Surrogate-model predictions

We ran surrogate r²SCAN+rVV10 on a NiSi2(110) [Fm-3m]/Ag(111) [Fm-3m] junction and found that its work of separation is 1.95 J/m².
When a TaN(10-10) [P-62m]/BaBr2(100) [Pnma] junction is calculated with surrogate r²SCAN+rVV10 (remark: this method failed a lab check: work of separation), the work of separation is 1 J/m².
We ran surrogate r²SCAN+rVV10 on a GeTe(110) [Fm-3m]/SrMnO3(110) [Pm-3m] junction and found that its work of separation is 0.84 J/m².
When a Pm(0001) [P63/mmc]/K2Se3(110) [Cmc21] junction is calculated with surrogate r²SCAN+rVV10 (remark: this method failed a lab check: work of separation), the work of separation is 2.11 J/m².